Predictions of a model fitted to DFT for known or invented materials (not simulated directly)

Calculations on Sr2La2PrMg6BiTe13 [Pnma] with ML-DFT (r2SCAN) yield a ΣI_IR of 5936 km/mol.
With ML-DFT (r2SCAN), we obtain for Sc3MnCo10Rh3W [P4/mmm] a cohesive energy Ec including the spin-orbit interaction of 4.9 eV atom⁻¹.